ML estimates for materials that may not exist:

Crystal & Symmetry & Case & Theory & Remark & Result \\
\hline
Bi$_2$AsSe$_2$(20-1) & C2/m & from the bulk band edges & ML-HSE06 & - & ionization energy 4.4 eV \\
intermetallic Ta$_2$Pd$_9$Ag & P4/mmm & - & ML-r²SCAN & - & shear modulus 84 GPa \\
Al2SiSe & I-42d & Si on Se's site & an ML model of the study of a defect (r²SCAN, against HSE06's band edges) & further charges may be stable & defect's formation energy in mid-gap, under the growth that favours it 1.5 eV \\
Y$_3$Te$_2$Se & I4/mmm & - & ML-r²SCAN+rVV10 & - & predicted band gap 0.0 eV \\
ThCN & C2/m & temp. 300 K & ML-r²SCAN & - & isotopically pure lattice thermal conductivity 14 W/(m K) \\
C$_2$H$_6$KN$_4$O$_4$P(110) & Fdd2 & - & ML-r²SCAN & - & surface energy 0.3 J/m² \\
Ag$_3$SbSe$_3$ & R3c & - & ML-HSE06 & - & electronic permittivity 9 \\
Zr$_2$Ni/GaAs(001) metal-semiconductor junction & - & - & ML-r²SCAN with HSE06 band edges & this method failed a lab check & electron barrier 0.5 eV \\
C15H8OCl4 & P1 & - & ML-r²SCAN+rVV10 & - & formation energy -0.1 eV per atom \\
Mo(110) on top of fluorite-structured CoSi$_2$(110) & - & - & ML-r²SCAN+rVV10 & this method failed a lab check & work of separation 4.7 J/m² \\
KTiSe2F & P21/m & - & ML-r²SCAN+rVV10 & - & formation energy -2.1 eV per atom \\
Si & Fd-3m & $\mathrm{H_{i}}$ defect, at the defect's most favorable μ limit & ML-r²SCAN with HSE06 band edges & further charges may be stable & formation energy with Fermi level in mid gap 2.1 eV \\